Compound  Symmetry  Method  Shear modulus [GPa]
CaHf6Re2B6 (calcium hafnium rhenium boride)  Im-3  ML-r2SCAN  109